Machine-learning estimates, not calculations

crystal	space group	system	method	result
m-HfO2	-	lithium–nitrogen complex (Li(i)–N(i))	estimated DFT-HSE06	binding energy of the complex (neutral pair from neutral constituents, positive if bound) 3.49 eV
β-SiC	-	nitrogen–palladium complex (N(C)–Pd(Si))	ML-estimated DFT-HSE06	binding energy of the complex (N(C)^{•} + Pd(Si)′ → (N(C)–Pd(Si))^{×}, positive if bound) 1.17 eV
β-Ga2O3	C2/m	N on O's site next to Na on Ga's site	estimated DFT-HSE06	binding energy of the complex (N(O)^{•} + Na(Ga)′ → (N(O)–Na(Ga))^{×}, positive if bound) 1.75 eV
Al1 N1	-	scandium–oxygen complex (Sc(Al)–O(i))	surrogate DFT-HSE06	binding energy of the complex (p-type limit, EF = Ev, positive if bound) 0.45 eV
sinoite (Si2N2O)	-	tellurium–hydrogen complex (Te(O)–H(i))	ML-DFT-HSE06	binding energy of the complex (Te(O)^{×} + H(i)′ → (Te(O)–H(i))′, positive if bound) 0.74 eV
monoclinic ZrO2	P21/c	strontium–tantalum complex (Sr(Zr)–Ta(Zr))	ML-DFT-HSE06	binding energy of the complex (n-type limit, EF = Ec, positive if bound) 0.13 eV
As1 Ga1	-	lithium–manganese complex (Li(i)–Mn(i))	ML-predicted DFT-HSE06	binding energy of the complex (Li(i)^{•} + Mn(i)^{×} + e⁻ → (Li(i)–Mn(i))^{×}, positive if bound) 0.22 eV
O1 Zn1	-	lithium–chlorine complex (Li(Zn)–Cl(i))	estimated DFT-HSE06	binding energy of the complex (neutral pair from neutral constituents, positive if bound) 3.54 eV
alpha-quartz GeO2	P3121	gallium–nickel complex (Ga(Ge)–Ni(i))	ML-DFT-HSE06	binding energy of the complex (Ga(Ge)′ + Ni(i)^{•} → (Ga(Ge)–Ni(i))^{×}, positive if bound) 1.23 eV
corundum (Al2O3)	-	silicon–nitrogen complex (Si(Al)–N(i))	ML-estimated DFT-HSE06	binding energy of the complex (n-type limit, EF = Ec, positive if bound) 0.52 eV
zinc-blende SiGe	-	silver–arsenic complex (Ag(Ge)–As(Si)), compositionally ordered alloy	ML-predicted DFT-HSE06	binding energy of the complex (neutral pair from neutral constituents, positive if bound) 1.56 eV
alpha-quartz SiO2	P3221	phosphorus–carbon complex (P(Si)–C(i))	surrogate DFT-HSE06	binding energy of the complex (P(Si)^{•} + C(i)′ → (P(Si)–C(i))^{×}, positive if bound) 2.3 eV